{"formula": "tetragonal Ga3 Pd12 Sb1(104) surface", "sg": "P4/mmm, #123", "xc": "ML-r2SCAN", "specific surface energy [J/m2]": 1.32}
{"formula": "triclinic F1 Li1 O1(010) surface", "sg": "P-1, #2", "xc": "ML-r2SCAN", "specific surface energy [J/m2]": 0.23}
{"formula": "tetragonal Ba1 Cs1 Cu1 Se4 Sn1(100) surface", "sg": "I-4, #82", "xc": "ML-r2SCAN", "specific surface energy [J/m2]": 0.26}
{"formula": "orthorhombic C1 Ca1 Os2 P1(110) surface", "sg": "Cmcm, #63", "xc": "ML-r2SCAN+rVV10", "specific surface energy [J/m2]": 1.95}
{"formula": "rhombohedral La15 O32 Sb1 Sr8(0001) surface", "sg": "R-3m, #166", "xc": "ML-r2SCAN", "specific surface energy [J/m2]": 0.73}
{"formula": "trigonal As1 Ba1 Pt5(11-21) surface", "sg": "P321, #150", "xc": "ML-r2SCAN", "specific surface energy [J/m2]": 1.05}
{"formula": "Sn2GeO6", "sg": "P21/c", "case": "(111) surface", "xc": "ML-r2SCAN", "specific surface energy [J/m2]": 1.41}
{"formula": "orthorhombic Ba1 Cu3 O1(011) surface", "sg": "Cmcm, #63", "xc": "ML-r2SCAN", "specific surface energy [J/m2]": 0.72}
{"formula": "orthorhombic Al2 N1(111) surface", "sg": "Pmn21, #31", "xc": "ML-r2SCAN+rVV10", "specific surface energy [J/m2]": 1.41}
{"formula": "hexagonal Al3 Ir1 Sb2(10-10) surface", "sg": "P63/mmc, #194", "xc": "ML-r2SCAN", "specific surface energy [J/m2]": 0.68}
{"formula": "tetragonal Fe3 Ni4(112) surface", "sg": "I4/mmm, #139", "xc": "ML-r2SCAN", "specific surface energy [J/m2]": 2.47}
{"formula": "monoclinic Ba1 Rb1 S4 V1(10-1) surface", "sg": "P21/m, #11", "xc": "ML-r2SCAN", "specific surface energy [J/m2]": 0.20}
{"formula": "rhombohedral Al1 B2 Ho1 N4(01-12) surface", "sg": "R32, #155", "xc": "ML-r2SCAN", "specific surface energy [J/m2]": 1.61}
{"formula": "monoclinic Li2Ti3O7 (lithium trititanate)", "sg": "Cm, #8", "case": "(010) surface", "xc": "ML-r2SCAN", "specific surface energy [J/m2]": 1.00}
{"formula": "orthorhombic In1 P4 Zn1(103) surface", "sg": "F222, #22", "xc": "ML-r2SCAN", "specific surface energy [J/m2]": 0.65}
{"formula": "tetragonal Mg1 Sn2 Y3(001) surface", "sg": "P4/mmm, #123", "xc": "ML-r2SCAN", "specific surface energy [J/m2]": 0.96}